These notes report only estimates from a machine-learned model of what the named methods would give, not calculations or measurements. Some random noise has been added.

Applied to rutile-type RuO2(110) coated with Ir(111), with Ti at a coverage of 0.50 ML at the boundary (remark: this method has passed no lab check, and failed one on pairs that react), surrogate r2SCAN+rVV10 gives the work of separation (relaxed, with the impurity staying on whichever surface gives the lower energy) as 3.33 J/m2.
Result for RuAl(110) deposited over a sheet density of 4.1e14 N atoms per cm² on W-ended tungsten carbide-type WC(0001) (remark: not checked against measurements), surrogate r2SCAN level, work of separation (relaxed, with the impurity staying on whichever surface gives the lower energy): 3.6 J/m².
Based on surrogate r2SCAN+rVV10, the work of separation after relaxation for the Ni(111)/N-ended ε-Fe2N-type Ta2N(11-21) stack with 12.7 atoms of N per square nanometre between the layers (remark: this method has passed no lab check, and failed one on pairs that react) is estimated at 2.6 J/m2.
Using surrogate r2SCAN+rVV10, we find that the work of separation after relaxation for the Al(001)/C49-type TiSi2(001) interface with H at a dose of 1.3e15 cm^-2 (remark: this method has passed no lab check, and failed one on pairs that react) is about 1.2 J/m2.
Going by surrogate r2SCAN+rVV10, the relaxed separation work (lower of the values for leaving the impurity on the film or on the substrate) for Co(0001)/wolframite-type MgWO4(010) with an amount of F equivalent to 1/2 ML between film and substrate (remark: this method failed a lab check: a work of adhesion's change between two substrates) should be about 0.4 J/m².
In the surrogate r2SCAN+rVV10 description of the CuPd(110)/X1 oxyorthosilicate-type La2SiO5(-101) junction incorporating a sheet density of 1.2e15 B atoms per cm² (remark: this method failed a lab check: a work of adhesion's change between two substrates), the relaxed work of adhesion is 1.47 J/m2.
The entry for anti-rutile-type Ti2N(111) covered first with 6.2 Ti atoms per square nanometre and then with Rh(001) (remark: not checked against measurements) records the surrogate r2SCAN relaxed interfacial work of separation as 2.7 J/m².
Evaluating the relaxed film-substrate work of separation for the Cd(0001)/molybdenum disilicide-type MoSi2(110) interface with O impurities at 3.8e14 cm⁻² (remark: this method has passed no lab check, and failed one on pairs that react) with surrogate r2SCAN+rVV10 gives 0.97 J/m².
Method: surrogate r2SCAN+rVV10; property: relaxed separation energy per unit area; structure: the Cu(111)/MoO2(010) (tugarinovite structure) interface with Si at a dose of 9.9e14 cm^-2 (remark: this method has passed no lab check, and failed one on pairs that react); value: 1.4 J/m².
With the surrogate r2SCAN functional, the work of separation (relaxed, with the impurity staying on whichever surface gives the lower energy) for bixbyite-type Y2O3(110) coated with Ga(010), with 5.1e14 atoms/cm² of S at the boundary (remark: not checked against measurements) works out to 1.2 J/m².
